Estimates, from a fitted model

# ML-estimated elastic constant c11 [GPa]
Eu0.51La0.49Pd3: 175
Ta3Si: 336
Ti(WO4)2: 151
Zr0.64Ge2.36: 182
Cd0.9Bi0.1O: 189
InPt: 207
Co0.92Tb0.08Si: 350
Pt2SMoS3: 105
NaAlSb2: 60
Sm2Eu2Mo2O11: 202
TaCo2.9Pt0.1: 357
LiYCl4: 43.6
tellurium hexafluoride: 15.1
ScFe3: 172
MgSb2Pb3S9: 51
Mn4B2FePb: 207
MnAlDy2: 96
TiSn (No. 198): 169
hafnium monoxide: 399
VCl: 63
Li0.88Nb3O0.3N3.7: 515
Pd0.03Mo0.97Ru3: 494
Y1.8La0.2O3: 226
DyTi3Pt24: 319